| crystal | symmetry | theory | absorption of a small sphere in water (400 to 700 nm) [μm²/μm³] |
|---|---|---|---|
| tetragonal NbAgGa2 | P4/mmm, no. 123 | ML-DFT-r2SCAN | 11 |
| tetragonal YCoCN | P4/nmm, no. 129 | ML-DFT-r2SCAN | 14 |
| tetragonal Hf2ZrPd9 | P4/mmm, no. 123 | ML-DFT-r2SCAN | 6.5 |
| orthorhombic Lu6Ni2Ge | Pnma, no. 62 | ML-DFT-r2SCAN | 17 |
| orthorhombic Al6Co2NiRh15 | I212121, no. 24 | ML-DFT-r2SCAN | 13 |
| hexagonal HoTi3 | P-62m, no. 189 | ML-DFT-r2SCAN | 13 |
| cubic Sc6Re23Ga | Fm-3m, no. 225 | ML-DFT-r2SCAN | 9 |
| CaYRu2Si2 | P4mm | ML-DFT-r2SCAN | 17 |
| Zr3PdBi | P21/m | ML-DFT-r2SCAN | 14 |
| cubic Zr2MgIr | P-43m, no. 215 | ML-DFT-r2SCAN | 14 |
| orthorhombic ScMoSi4 | Immm, no. 71 | ML-DFT-r2SCAN | 10 |
| MgNi4InSn2 | R-3m | ML-DFT-r2SCAN | 19 |
| RuRh2Ga3 | P4/mmm | ML-DFT-r2SCAN | 15 |
| orthorhombic WRe2Co | Cmcm, no. 63 | ML-DFT-r2SCAN | 7.9 |
| CuBAu4 | C2/m | ML-DFT-r2SCAN | 22 |
| orthorhombic PuSiAs3 | Pbca, no. 61 | ML-DFT-r2SCAN | 10 |